compound; theory; remark; result
junction between β-In0.25Al0.75GaO3 and β-Ga0.5Al1.5O3 (substrate: β-Ga2O3(010)); an ML model of a dielectric-dependent hybrid with spin–orbit coupling; this method failed a lab check; conduction band lineup (β-Al1.5Ga0.5O3 measured from β-Al0.75In0.25GaO3) 1.0 eV
junction between PbHfO3 and CaSnO3 (substrate: YAlO3(001)); an ML model of a dielectric-dependent hybrid with spin–orbit coupling; this method failed a lab check; conduction band lineup (CaSnO3 measured from PbHfO3) 0.7 eV
K0.5Na0.5TaO3/SrZrO3 on LaIn0.5Lu0.5O3(001); an ML model of a dielectric-dependent hybrid with spin–orbit coupling; this method failed a lab check; conduction band lineup (SrZrO3 measured from K0.5Na0.5TaO3) 1.8 eV
junction between SrTiO3 and La0.5Y0.5Al0.25Lu0.75O3 (substrate: BaHf0.5Sn0.5O3(001)); an ML model of a dielectric-dependent hybrid with spin–orbit coupling; this method failed a lab check; conduction band lineup (La0.5Y0.5Al0.25Lu0.75O3 measured from SrTiO3) 3.1 eV
junction between Pb0.5Ca0.5HfO3 and KTaO3 (substrate: CaZrO3(001)); an ML model of a dielectric-dependent hybrid with spin–orbit coupling; this method failed a lab check; conduction band lineup (KTaO3 measured from Ca0.5Pb0.5HfO3) -1.7 eV
junction between LaInO3 and Sr0.5Ba0.5HfO3 (substrate: LaInO3(001)); an ML model of a dielectric-dependent hybrid with spin–orbit coupling; this method failed a lab check; conduction band lineup (Ba0.5Sr0.5HfO3 measured from LaInO3) 0.6 eV
junction between β-Al1.25In0.25Ga0.5O3 and β-Ga0.5Al1.5O3 (substrate: β-Al0.5In0.25Ga1.25O3(010)); an ML model of a dielectric-dependent hybrid with spin–orbit coupling; this method failed a lab check; conduction band lineup (β-Al1.5Ga0.5O3 measured from β-Al1.25In0.25Ga0.5O3) 0.7 eV
PbSnO3/LaScO3 on Ba0.5Pb0.5SnO3(001); an ML model of a dielectric-dependent hybrid with spin–orbit coupling; this method failed a lab check; conduction band lineup (LaScO3 measured from PbSnO3) 2.6 eV
BaSn0.5Ge0.5O3/LaAl0.25In0.75O3 on Sr0.5Ca0.5HfO3(001); an ML model of a dielectric-dependent hybrid with spin–orbit coupling; this method failed a lab check; conduction band lineup (LaAl0.25In0.75O3 measured from BaSn0.5Ge0.5O3) 3.6 eV
junction between β-AlGa0.5In0.5O3 and β-Ga1.75In0.25O3 (substrate: β-Al0.5Ga1.5O3(−201)); an ML model of a dielectric-dependent hybrid with spin–orbit coupling; this method failed a lab check; conduction band lineup (β-In0.25Ga1.75O3 measured from β-AlIn0.5Ga0.5O3) -0.3 eV
SrSnO3/SrSn0.5Ge0.5O3 on GdScO3(001); an ML model of a dielectric-dependent hybrid with spin–orbit coupling; this method failed a lab check; conduction band lineup (SrSn0.5Ge0.5O3 measured from SrSnO3) -0.7 eV
junction between β-Ga0.5Al1.5O3 and β-Al1.25In0.25Ga0.5O3 (substrate: β-Al2O3(010)); an ML model of a dielectric-dependent hybrid with spin–orbit coupling; this method failed a lab check; conduction band lineup (β-Al1.25In0.25Ga0.5O3 measured from β-Al1.5Ga0.5O3) -0.9 eV
junction between Pb0.5Sr0.5SnO3 and LaLuO3 (substrate: KTaO3(001)); an ML model of a dielectric-dependent hybrid with spin–orbit coupling; this method failed a lab check; conduction band lineup (LaLuO3 measured from Sr0.5Pb0.5SnO3) 3.2 eV
CaSnO3/BaSn0.5Ge0.5O3 on SrHf0.75Sn0.25O3(001); an ML model of a dielectric-dependent hybrid with spin–orbit coupling; this method failed a lab check; conduction band lineup (BaSn0.5Ge0.5O3 measured from CaSnO3) -2.1 eV
Ba0.5Sr0.5Hf0.75Ti0.25O3/KNbO3 on BiAl0.75Sc0.25O3(001); an ML model of a dielectric-dependent hybrid with spin–orbit coupling; this method failed a lab check; conduction band lineup (KNbO3 measured from Ba0.5Sr0.5Hf0.75Ti0.25O3) -1.6 eV
junction between β-AlGaO3 and β-Ga0.5Al1.5O3 (substrate: β-Ga2O3(010)); an ML model of a dielectric-dependent hybrid with spin–orbit coupling; this method failed a lab check; conduction band lineup (β-Al1.5Ga0.5O3 measured from β-AlGaO3) 0.4 eV